AgBiSiTe4 (I-4), Si on Bi's site
functional: ML-HSE
remark: further charges may be stable
(0/−1) CTL below the CBM: 0.74 eV

SrCa2SnO4 (P-62c)
functional: ML-r²SCAN
conduction-band polaron mass: 1.11 m_e

P-421m BaTe3(001)/P213 ZrOS(100) stack
functional: ML-r2SCAN+rVV10 with HSE06 band edges
electron barrier from ZrOS into BaTe3: -1.44 eV

Pd2Ir9Sn (P4/mmm)
functional: ML-r²SCAN
hyperbolic window width: 0.000 eV